Estimates from a network trained on simulations for known or invented materials.

According to ML-r2SCAN+rVV10, the 1L GaS/Cu(100) interface has a unrelaxed work of separation of 0.71 J/m².
According to ML-HSE06 with spin–orbit coupling, the In0.6875Al0.25Ga0.0625Sb–CdTe heterointerface (substrate: InSb(110)) (remark: this method failed a lab check) has a hole barrier from the first layer into the second of 0.67 eV.
According to ML-DFT (r2SCAN), CaV2As3Rh4 (Imma) has a bulk modulus of 152 GPa.
According to ML-r2SCAN+rVV10, NiSi(001) (Pnma) on PtO2(010) (Pnnm) (remark: this method failed a lab check) has a work of separation of 4.24 J/m².